Estimated by a model fitted to DFT

At the ML-estimated r2SCAN+rVV10 level, Ag2F (10-10) [P-3m1]/In (110) [I4/mmm] shows a work of separation of 1.5 J m⁻². According to ML-estimated r2SCAN+rVV10, Ce (001) bonded to WC-terminated W2C (110) (ζ-Fe2N structure) (remark: this method has passed no lab check, and failed one on pairs that react) has a work of separation of 4.1 J m⁻². At the ML-estimated r2SCAN+rVV10 level, TaN (10-11) [P-62m]/TmOI (001) [P4/nmm] (remark: this method failed a lab check: work of separation) shows a work of separation of 0.61 J m⁻². According to ML-estimated r2SCAN+rVV10, In (001) [I4/mmm]/Ag2BaSnSe4 (001) [I222] (remark: this method failed a lab check: work of separation) has a work of separation of 0.48 J m⁻². According to ML-estimated r2SCAN+rVV10, SrTl (110) [Pm-3m]/V8N (110) [P4_2/mnm] has a work of separation of 2.19 J m⁻². At the ML-estimated r2SCAN+rVV10 level, Ce(111) on Sc-ended ScB2(0001) (aluminium diboride structure) (remark: this method has passed no lab check, and failed one on pairs that react) shows a work of separation of 2.23 J m⁻². According to ML-estimated r2SCAN+rVV10, Ti5Se4 (110) [I4/m]/SrAl4O7 (100) [C2/c] (remark: this method failed a lab check: work of separation) has a work of separation of 0.65 J m⁻². At the ML-estimated r2SCAN+rVV10 level, Pm-3m Mg3NF3(100) on R-3m NaInSe2(10-14) shows a work of separation of 0.81 J m⁻². According to ML-estimated r2SCAN+rVV10, Co2MnAl (111) [Fm-3m]/MgO2H2 (0001) [P-3m1] (remark: this method failed a lab check: work of separation) has a work of separation of 0.62 J m⁻². According to ML-estimated r2SCAN+rVV10, SiO2 (101) [I-42d]/Na2Te (111) [Fm-3m] has a work of separation of 1.37 J m⁻². According to ML-estimated r2SCAN+rVV10, Mo (110) bonded to Ga-terminated Ti2GaC (0001) (211 MAX structure) (remark: this method has passed no lab check, and failed one on pairs that react) has a work of separation of 4.18 J m⁻². According to ML-estimated r2SCAN+rVV10, Pt (001) bonded to ZnO (11−20) (wurtzite structure) (remark: this method failed a lab check: a work of adhesion's change between two substrates) has a work of separation of 1.65 J m⁻². At the ML-estimated r2SCAN+rVV10 level, Fe2B (211) [I4/mcm]/YSi2 (10-11) [P6/mmm] shows a work of separation of 2.73 J m⁻². At the ML-estimated r2SCAN+rVV10 level, Fd-3m Pd13Te3(111) on R-3 MnTiO3(0001) (remark: this method failed a lab check: work of separation) shows a work of separation of 1.52 J m⁻². According to ML-estimated r2SCAN+rVV10, I4/mmm NbPd3(112) on R-3m As(0001) has a work of separation of 1.71 J m⁻². According to ML-estimated r2SCAN+rVV10, P63/mmc Lu(10-10) on Fm-3m Au(110) has a work of separation of 4.07 J m⁻². At the ML-estimated r2SCAN+rVV10 level, P4/mbm Nb3Si2(100) on I4/mmm Y2BiO2(101) shows a work of separation of 1.96 J m⁻². According to ML-estimated r2SCAN+rVV10, Ga2Te5 (121) [I4/m]/MgO (100) [Fm-3m] has a work of separation of 0.46 J m⁻². At the ML-estimated r2SCAN+rVV10 level, W (110) [Im-3m]/Ir (111) [Fm-3m] shows a work of separation of 6.46 J m⁻². According to ML-estimated r2SCAN+rVV10, Nb2C (100) [Pnma]/PtTe (0001) [R-3m] has a work of separation of 2.02 J m⁻². According to ML-estimated r2SCAN+rVV10, SrTl (110) [Pm-3m]/Mn5Ge3 (10-10) [P6_3/mcm] has a work of separation of 1.7 J m⁻². According to ML-estimated r2SCAN+rVV10, NbB2 (0001) [P6/mmm]/MoTe2 (0001) [P6_3/mmc] (remark: this method failed a lab check: work of separation) has a work of separation of 1.89 J m⁻². At the ML-estimated r2SCAN+rVV10 level, P63/mmc Be(10-10) on R-3m Sr2NBr(10-11) (remark: this method failed a lab check: work of separation) shows a work of separation of 0.78 J m⁻². At the ML-estimated r2SCAN+rVV10 level, YCuS2 (100) [Pnma]/KSnAs (10-10) [P6_3mc] shows a work of separation of 0.68 J m⁻².